Output of a DFT surrogate for materials that may not exist.

ML-r²SCAN predicts that Ba3Zr2Cu2P4 (P-3m1) has a vibrational free energy (600 K) of -165 meV/atom.

ML-r²SCAN gives Li2Se (Pnnm) a vibrational free energy (600 K) of -104 meV/atom.

ML-r²SCAN gives Ba3Ti2O7 (Fmm2) a vibrational free energy (600 K) of -78 meV/atom.

ML-r²SCAN predicts that LiRhSnO4 (Imma) has a vibrational free energy (600 K) of -26 meV/atom.

ML-r2SCAN+U predicts that TiScO4 (Pm) has a vibrational free energy (600 K) of -28 meV/atom.

ML-r²SCAN gives Ga2MoO4(SeO3)2 (Pnma) a vibrational free energy (600 K) of -41 meV/atom.

ML-r²SCAN predicts that AcSr2B2N (I4/mmm) has a vibrational free energy (600 K) of -117 meV/atom.

ML-r²SCAN predicts that K6InF12 (R-3) has a vibrational free energy (600 K) of -150 meV/atom.